AgCu2SbS4 in I-42m, at 300 K
functional: ML-r²SCAN
κ_L: 1.4 W/m·K